Surrogate-model predictions

## ScPd<sub>3</sub>(110)/SiS<sub>2</sub>(010)
estimated r2SCAN+rVV10 results
remark: this method failed a lab check: work of separation
interfacial work of separation: 1.18 J m⁻²

## LuTaO<sub>4</sub>(010)/BaI<sub>2</sub>(101)
estimated r2SCAN+rVV10 results
interfacial work of separation: 0.35 J m⁻²

## CoGa(110)/CuAu<sub>3</sub>(111)
estimated r2SCAN+rVV10 results
interfacial work of separation: 2.55 J m⁻²

## TiAl<sub>3</sub>(001)/WSi<sub>2</sub>(001)
estimated r2SCAN+rVV10 results
interfacial work of separation: 3.62 J m⁻²

## Pm-3m MgAg(100) on I4/mmm Y2BiO2(101)
estimated r2SCAN+rVV10 results
interfacial work of separation: 1.24 J m⁻²

## Hf<sub>3</sub>Ge<sub>2</sub>(110)/SrPd<sub>2</sub>(111)
estimated r2SCAN+rVV10 results
interfacial work of separation: 2.8 J m⁻²

## Zr<sub>5</sub>Al<sub>3</sub>C(10-10)/CrB<sub>4</sub>(101)
estimated r2SCAN+rVV10 results
interfacial work of separation: 3.52 J m⁻²

## Pm-3m MgAg(110) on I41md TaP(103)
estimated r2SCAN+rVV10 results
interfacial work of separation: 1.84 J m⁻²

## P-3m1 CaMg2N2(10-11) on P212121 ZnO2H2(101)
estimated r2SCAN+rVV10 results
interfacial work of separation: 0.84 J m⁻²

## TaTe<sub>4</sub>(110)/MgV<sub>2</sub>O<sub>6</sub>(001)
estimated r2SCAN+rVV10 results
remark: this method failed a lab check: work of separation
interfacial work of separation: 0.26 J m⁻²

## Cu(111)/CoGa<sub>3</sub>(100)
estimated r2SCAN+rVV10 results
interfacial work of separation: 2.55 J m⁻²

## Nb(111)/SiGe(110)
estimated r2SCAN+rVV10 results
remark: this method failed a lab check: work of separation
interfacial work of separation: 4.11 J m⁻²

## TiAl(101) bonded to YTaO<sub>4</sub>(−111) (M′-fergusonite type)
estimated r2SCAN+rVV10 results
remark: this method failed a lab check: a work of adhesion's change between two substrates
interfacial work of separation: 1.52 J m⁻²

## Rh(001) on B-ended ReB2(0001) (rhenium diboride structure)
estimated r2SCAN+rVV10 results
remark: this method has passed no lab check, and failed one on pairs that react
interfacial work of separation: 4.6 J m⁻²

## YGe(001)/AgCd<sub>2</sub>GaS<sub>4</sub>(010)
estimated r2SCAN+rVV10 results
remark: this method failed a lab check: work of separation
interfacial work of separation: 1.16 J m⁻²

## K<sub>2</sub>PtS<sub>2</sub>(011)/PtAs<sub>2</sub>(110)
estimated r2SCAN+rVV10 results
interfacial work of separation: 0.39 J m⁻²

## Al(111) bonded to SiO<sub>2</sub>(101) (α-cristobalite structure)
estimated r2SCAN+rVV10 results
remark: this method failed a lab check: a work of adhesion's change between two substrates
interfacial work of separation: 0.26 J m⁻²

## rhombohedral CuAlO<sub>2</sub>(01-12)/GaSb(110)
estimated r2SCAN+rVV10 results
interfacial work of separation: 0.59 J m⁻²

## Pm(0001)/SrCu<sub>2</sub>O<sub>2</sub>(101)
estimated r2SCAN+rVV10 results
remark: this method failed a lab check: work of separation
interfacial work of separation: 1.8 J m⁻²

## HfIr<sub>3</sub>(100)/AlP(100)
estimated r2SCAN+rVV10 results
remark: this method failed a lab check: work of separation
interfacial work of separation: 4.63 J m⁻²

## Au(100)/SrHg(111)
estimated r2SCAN+rVV10 results
interfacial work of separation: 2.08 J m⁻²

## TaSb<sub>2</sub>(20-1)/TiO<sub>2</sub>(100) (P4<sub>2</sub>/mnm)
estimated r2SCAN+rVV10 results
remark: this method failed a lab check: work of separation
interfacial work of separation: 0.38 J m⁻²

## Ce(111) bonded to Ni<sub>2</sub>Si(100) (Co2Si type)
estimated r2SCAN+rVV10 results
remark: this method has passed no lab check, and failed one on pairs that react
interfacial work of separation: 3.37 J m⁻²

## PdTe(10-10)/BaSnO<sub>3</sub>(100)
estimated r2SCAN+rVV10 results
remark: this method failed a lab check: work of separation
interfacial work of separation: 0.54 J m⁻²